Task: estimate the ML-r2SCAN+rVV10 result for neutral V_Se in orthorhombic strontium lutetium selenide SrLu2Se4 in Pnma, no. 62 (μ_Se at the Se-rich limit).
Answer: formation energy 4.67 eV

Task: estimate the ML-r2SCAN meta-GGA result for neutral V_Sc in monoclinic CsScC2O6 in C2/c, no. 15 (μ_Sc at the Sc-rich limit).
Answer: formation energy 14.34 eV

Q: What does ML-r2SCAN meta-GGA give for neutral V_Al in orthorhombic Ga12Al15Y4Ca9C4 in Immm, no. 71 (μ_Al at the Al-rich limit)?
A: The formation energy is 0.89 eV.

Task: estimate the ML-r2SCAN+rVV10 result for neutral V_S in orthorhombic Pb2Sb2S5 in Pnma, no. 62 (μ_S at the S-rich limit).
Answer: formation energy 1.63 eV

Q: What does ML-r2SCAN+rVV10 give for neutral V_S in tetragonal CdZn3MgTe2S4 in I-4m2, no. 119 (μ_S at the S-rich limit)?
A: The formation energy is 2.85 eV.

Task: estimate the ML-r2SCAN meta-GGA result for neutral V_O in behoite (beryllium hydroxide) (μ_O at the O-rich limit).
Answer: formation energy 4.74 eV

Q: What does ML-r2SCAN meta-GGA give for neutral V_N in orthorhombic InBe2Si2N5 in Pna21, no. 33 (μ_N at the N-rich limit)?
A: The formation energy is 4.08 eV.

Task: estimate the ML-r2SCAN meta-GGA result for neutral V_Ag in orthorhombic Ag2SiSe3 in Cmc21, no. 36 (μ_Ag at the Ag-rich limit).
Answer: formation energy 0.46 eV

Task: estimate the ML-HSE06 hybrid DFT result for a neutral Se vacancy in AgZn2GaSe4 in I-42m (Se-rich).
Answer: formation energy 2.86 eV

Q: What does ML-r2SCAN meta-GGA give for neutral V_Ga in monoclinic Sc-Ir-Ga compound ScIrGa in P2/m, no. 10 (μ_Ga at the Ga-rich limit)?
A: The formation energy is 2.05 eV.

Q: What does ML-r2SCAN meta-GGA give for a neutral S vacancy in V3S in I-42m (S-rich)?
A: The formation energy is 4.04 eV.

Task: estimate the ML-r2SCAN+rVV10 result for neutral V_Po in cubic Hg3CdPo4 in P-43m, no. 215 (μ_Po at the Po-rich limit).
Answer: formation energy 1.10 eV

Q: What does ML-r2SCAN meta-GGA give for neutral V_Al in cubic Al-Au compound Al6Au in Im-3m, no. 229 (μ_Al at the Al-rich limit)?
A: The formation energy is 0.33 eV.

Q: What does ML-r2SCAN meta-GGA give for neutral V_O in cubic bismuth molybdenum oxide Bi2Mo2O7 in Fd-3m, no. 227 (μ_O at the O-rich limit)?
A: The formation energy is 3.33 eV.

Q: What does ML-r2SCAN meta-GGA give for neutral V_Si in orthorhombic Ga2Si2O7 in Pca21, no. 29 (μ_Si at the Si-rich limit)?
A: The formation energy is 13.45 eV.

Task: estimate the ML-r2SCAN meta-GGA result for a neutral W vacancy in UWIr2 in P4/mmm (W-rich).
Answer: formation energy 1.76 eV